formula  space group  method  result
triclinic CdHgSeS  P-1  ML-r²SCAN+rVV10  hole mass 0.69 m_e
cubic Mg6SiGe2O18  Fm-3m  ML-r2SCAN meta-GGA  hole mass 3.6 m_e
Li3Al2Ga4Cu3S12  Fdd2  ML-r²SCAN, averaged at 300 K, over all directions  mean hole mass 2.49 mₑ
monoclinic K2SeS4  C2/m  ML-r²SCAN+rVV10  hole mass 1.10 m_e
BaSrTiF6  Fdd2  ML-r²SCAN+U  hole mass 28.7 m_e
monoclinic C5H7Cl2FeO2  P2_1/c  ML-r²SCAN+rVV10  hole mass 13.1 m_e
orthorhombic LiSi2TeAuSe  Pnma  ML-r2SCAN meta-GGA  hole mass 0.40 m_e
triclinic V4CoCuO12  P1  ML-r²SCAN+U  hole mass 15.0 m_e